{"formula": "BiGaO3–KTa0.25Sb0.75O3 heterointerface, coherently strained to (001)-oriented LaInO3", "xc": "an ML model of a dielectric-dependent hybrid+SOC", "remark": "this method failed a lab check", "electron barrier from the first layer into the second [eV]": -1.4}
{"formula": "cubic GeTe(100)/tetragonal Sr3Ti2O7(001) interface, fit 2", "xc": "ML-r2SCAN+rVV10", "remark": "this method failed a lab check", "work of separation [J/m²]": 0.6}
{"formula": "GaF5", "sg": "No. 15", "case": "(100) facet, from the bulk band edges", "xc": "ML-r2SCAN+rVV10", "ionization potential [eV]": 10.9}
{"formula": "CaPdAl3", "sg": "I4mm", "case": "(100) surface", "xc": "ML-r2SCAN meta-GGA", "work function [eV]": 4.0}
{"formula": "C20H14O2", "sg": "P-1", "case": "F on O's site", "xc": "ML-HSE06 hybrid DFT", "remark": "further charges may be stable", "transition level above valence band (+1/0) [eV]": 1.2}
{"formula": "Al0.3125Ga0.6875As0.3125Sb0.6875–Zn0.375Mg0.625Se heterointerface, coherently strained to (110)-oriented GaSb", "xc": "ML-HSE06+SOC", "remark": "this method failed a lab check", "electron barrier from the first layer into the second [eV]": -0.1}
{"formula": "crystalline Hf3WN4 on amorphous HfSiO4 with 2 O/nm² between them", "xc": "ML-r2SCAN meta-GGA", "remark": "a learned potential made the glass; this method failed a lab check", "effective work function [eV]": 4.2}
{"formula": "CaLiNaO2", "sg": "No. 129", "xc": "ML-r2SCAN meta-GGA", "estimated band gap [eV]": 4.0}